Rough figures, taken from calculations and perturbed at random

Calculations on Al on Y's site next to Ge on Y's site in cubic Y2O3 in Ia-3 with approximate HSE06 yield an association energy ((Al_Y-Ge_Y) (q = +2) from Al_Y (q = +1) + Ge_Y (q = +1), positive means attraction) of 0.19 eV.

With approximate HSE06, we obtain for the C_O-Zr_Hf associate in o-hafnium oxide in #29 (remark: C_O–Zr_Hf(+6) has rearranged away from the named sites; the host may rearrange around C_O–Zr_Hf(+6); C_O–Zr_Hf(+6) may not be converged; the host may rearrange around C_O(+6); C_O(+6) may not be converged) an association energy ((C_O-Zr_Hf) (q = +6) from C_O (q = +6) + Zr_Hf (q = 0), positive means attraction) of -0.16 eV.

Calculations on the N_O-N_O associate in sapphire (alumina) with approximate HSE06 (remark: N_O–N_O(+4) may not be converged; the host may rearrange around N_O–N_O(+4)) yield an association energy ((N_O-N_O) (q = +4) from N_O (q = +2) + N_O (q = +2), positive means attraction) of 1.92 eV.

With approximate HSE06, we obtain for the Al_Mg-H_i associate in magnesium oxide an association energy ((Al_Mg-H_i) (q = +2) from Al_Mg (q = +1) + H_i (q = +1), positive means attraction) of -0.07 eV.

With approximate HSE06, we obtain for the Mg_Ga-Te_P associate in gallium phosphide an association energy (neutral pair from neutral constituents, positive means attraction) of 2.81 eV.

Calculations on In on Ga's site next to N on As's site in zinc-blende GaAs in F-43m with approximate HSE06 yield an association energy ((In_Ga-N_As) (q = 0) from In_Ga (q = 0) + N_As (q = 0), positive means attraction) of 0.64 eV.

With approximate HSE06, we obtain for Mg on Ga's site next to Zn on Ga's site in β-Ga2O3 in C2/m an association energy (neutral pair from neutral constituents, positive means attraction) of 0.32 eV.

With approximate HSE06, we obtain for the N_B-Va_B associate in hexagonal boron nitride (remark: v_B can rearrange into a lower defect) an association energy ((N_B-Va_B) (q = -2) from N_B (q = 0) + Va_B (q = -2), positive means attraction) of 1.61 eV.

With approximate HSE06, we obtain for the P_C-Sn_C associate in diamond (carbon) (remark: P_C–Sn_C(-1) may not be converged) an association energy ((P_C-Sn_C) (q = -1) from P_C (q = 0) + Sn_C (q = 0) + e⁻, positive means attraction) of -0.41 eV.

With approximate HSE06, we obtain for the Ga_Zn-N_O associate in IGZO in #10 (long-range-ordered alloy) an association energy ((Ga_Zn-N_O) (q = 0) from Ga_Zn (q = +1) + N_O (q = -1), positive means attraction) of 0.74 eV.

With approximate HSE06, we obtain for the N_O-Ti_Hf associate in hafnium silicate in #141 an association energy ((N_O-Ti_Hf) (q = -2) from N_O (q = -1) + Ti_Hf (q = -1), positive means attraction) of -0.27 eV.

With approximate HSE06, we obtain for C on Si's site next to Ge on Si's site in β-Si3N4 in P63/m an association energy ((C_Si-Ge_Si) (q = -2) from C_Si (q = -2) + Ge_Si (q = 0), positive means attraction) of 0.1 eV.